Rough figures, taken from calculations and perturbed at random.

Approximate DFT-r2SCAN minimum computed energy of the pair at 4.5 Å relative to the pair at its shortest separation (total charge 0) for Al on Ga's site next to Sc on Ga's site in wurtzite GaN (P63mc): about -0.28 eV.
The approximate DFT-HSE06 data give the binding energy E$_b$ (neutral defects, isolated defects minus complex) for the P$_\text{Si}$–Vac$_\text{Si}$ center in alpha-quartz SiO$_2$ (No. 154) as 4.95 eV.
The trap depth E$_c$ − E$_t$ (2+/+) for Y on Hf's site next to Y on Zr's site in HfZrO4 (Pc, an ordered alloy) (remark: the host may rearrange around Y_Hf–Y_Zr(+2); the host may rearrange around Y_Hf–Y_Zr(+1)), according to approximate DFT-HSE06, is about 4.94 eV.
For a system consisting of amorphous Ti0.6Sr0.4O1.6 on Si (remark: a learned potential made the glass; this method failed its lab check), the approximate r2SCAN with hybrid band edges VBO (hole barrier) is 3.37 eV.
For the F$_\text{O}$–Mg$_\text{Hf}$ center in polar orthorhombic HfO$_2$ (No. 29), approximate DFT-r2SCAN gives the minimum computed energy of the pair at 4.75 Å relative to the pair at its shortest separation (total charge -1) as about 0.77 eV.
For the work of separation with slabs frozen at the interface geometry for crystalline Mo3YN4 on amorphous ZrO2 with 4.5 O/nm² between them (remark: a learned potential made the glass), the approximate DFT-r2SCAN value is 5.1 J m⁻².
Here the segregation energy from bulk Si$_{0.5}$Ge$_{0.5}$ for F as an interstitial at the interface of Si0.5Ge0.5 on Si(001) (0.84×10¹⁴ per cm²) (remark: the alloy is an ordered stand-in) is given by approximate DFT-r2SCAN as about 0.06 eV.
If approximate DFT-HSE06 is used for diffusion of the P$_\text{N}$-Vac$_\text{N}$ complex in wurtzite GaN (No. 186, singly positive), the resulting highest transition state energy for dopant hopping is 3.88 eV.
Based on approximate HSE06 with spin–orbit coupling, the conduction band offset ΔE$_c$ (positive if lower in In$_{0.5}$Al$_{0.5}$As) for the InAlAs (In content 50%)/In$_{0.25}$Al$_{0.1875}$Ga$_{0.5625}$As heterojunction on a (001) InP substrate is estimated at about -0.05 eV.
The approximate DFT-r2SCAN number for the E(Si site, 1st atomic layer of Si) − E(main interface site) of bismuth substituted for germanium or silicon at the interface of Ge grown on Si(111) (impurity sheet density 1.95×10¹⁴ cm⁻²) is -0.01 eV.
Evaluating the segregation energy from bulk In$_{0.5}$Ga$_{0.5}$As for Cl as an interstitial at the interface of In0.5Al0.5As on In0.5Ga0.5As(001) (1.44×10¹⁴ per cm²) with approximate DFT-HSE06 gives about -0.17 eV.
Note on ML tin diselenide on a thallium(0001) electrode: unrelaxed interfacial cleavage energy with approximate r2SCAN+rVV10 is about 0.4 J m⁻².
When diffusion of interstitial sulfur in rock-salt MgO (No. 225, doubly positive) is treated with approximate DFT-r2SCAN, the barrier to migration along the (1 1 1) plane is 0.32 eV.
Applied to F on C's site next to Mg on Si's site in 4H-SiC (P63mc), approximate DFT-HSE06 gives the binding energy E$_b$ (F$_\text{C}^{•}$ + Mg$_\text{Si}$′′ -> (F$_\text{C}$-Mg$_\text{Si}$)′, isolated defects minus complex) as about 3.03 eV.
